ML estimates.

[ML-r2SCAN+rVV10 shifted to the HSE06 gap] SbF3 in R-3: n(0) = 1.65
[ML-r2SCAN+rVV10 shifted to the HSE06 gap] Ag2MnSnTeSe3 in Cm: n(0) = 2.91
[ML-r2SCAN shifted to the HSE06 gap] Cs2PbAs2O7 in C2/c: n(0) = 1.77
[ML-r2SCAN+U shifted to the HSE06 gap] rubidium sodium vanadium chloride Rb2NaVCl6 in R-3m: n(0) = 1.69
[ML-r2SCAN shifted to the HSE06 gap] Na3Rh2PuSe6 in C2/m: n(0) = 3.04
[ML-r2SCAN shifted to the HSE06 gap] Li6HfTi2N6 in P-31m: n(0) = 2.69
[ML-r2SCAN+rVV10 shifted to the HSE06 gap] C14H13Sb3O in P21: n(0) = 2.08
[ML-r2SCAN+U shifted to the HSE06 gap] Sr5V3O13 in P63/m: n(0) = 1.83
[ML-r2SCAN+rVV10 shifted to the HSE06 gap] C22H30ZnO10 in P-1: n(0) = 1.71
[ML-r2SCAN shifted to the HSE06 gap] cesium sodium mercury oxide CsNaHgO2 in I4mm: n(0) = 1.85
[ML-r2SCAN shifted to the HSE06 gap] Cs3LaF6 in C2/m: n(0) = 1.469
[ML-r2SCAN+rVV10 shifted to the HSE06 gap] sodium magnesium fluoride Na2Mg3F8 in Cmcm: n(0) = 1.370